Surrogate-model predictions

Within ML-predicted HSE06, the Li–H complex (Li(Al)–Hᵢ) in α-Al₂O₃ is found to have a binding energy ((Li(Al)–Hᵢ)³⁻ from Li(Al)²⁻ + Hᵢ⁻, positive if bound) of -0.65 eV.

The vacancy–Cu complex (V(O)–Cuᵢ) in monoclinic HfO₂ in P2₁/c, monoclinic was studied in ML-predicted HSE06 (remark: shallow levels aren't counted), where its (0/-) thermodynamic transition level above the valence band edge equals 4.93 eV.